Rough figures, taken from calculations and perturbed at random

Within approximate r2SCAN, the N–vacancy pair moving on the O sublattice in tetragonal tin(II) oxide (q=-1) (remark: In r2SCAN, at the highest saddle, a mostly filled level lies 0.15 eV above the host's conduction edge, so with that method's gap the defect may not hold this charge there) is found to have a migration barrier (within the (0 0 1) plane) of 1.8 eV.
Be migration by the interstitial mechanism in HfSiO4 (space group I41/amd) (zircon-type, charge +2) was studied in approximate r2SCAN, where its migration barrier (along [0 0 1]) equals 0.35 eV.